Surrogate-model predictions

- Fm3̄m KBr(100) with an Aea2 Si₂CN₄(100) overlayer: ML-estimated r2SCAN+rVV10 work of separation 0.4 J/m²
- Pm3̄n Nb₃Te(100) with an I4₁/amd YSi₂(001) overlayer: ML-estimated r2SCAN+rVV10 work of separation 3 J/m²
- P6̄2m TaN(112̄0) with a Fd3̄m LaRh₂(111) overlayer: ML-estimated r2SCAN+rVV10 work of separation 2.8 J/m²
- P63/mcm Nb5N6(10-10) on I4/mmm BaO2(001): ML-estimated r2SCAN+rVV10 (remark: this method failed a lab check: work of separation) work of separation 3.7 J/m²